Estimates from a network trained on simulations for materials that may not exist.

Formula	Symmetry	System	Functional	Work function [eV]
Ti4BO3	P6/mmm	(10-10) surface	ML-r2SCAN	3.36
Nb5Ru4B	P21/m	(30-1) surface	ML-r2SCAN	4.42